Surrogate-model predictions

crystal & space group & system & method & E$_{bind}$ (Sr$_{Ga}$′ + Cu$_{i}^{•}$ -> (Sr$_{Ga}$–Cu$_{i}$)$^{×}$, > 0 is attractive) [eV] \\
\hline
zinc-blende gallium arsenide & F-43m & Cu interstitial defect complexed with Sr substituting for Ga & ML-HSE06 hybrid DFT & 0.58 \\